Estimates, from a fitted model

For each compound: ML-estimated volume resistivity [microhm-centimetres]; ML-estimated bulk modulus [gigapascals]
PtSi2 | 38.6 170
Rh2Ti | 54 220
SnNdPt3 | 91 140
CePtIn3.86Zn0.14 | 40.6 78
Zn5Ge3 | 32.1 69
NaFe2Sb2 | 330 39
TbAl1.66Si0.34 | 66 80
Sn6V6Zr | 161 130